cesium uranium aluminum carbide (Cs4UAl4C8) in I4/m was studied in ML-DFT-r2SCAN, where its mass density equals 4.53 g/cm^3.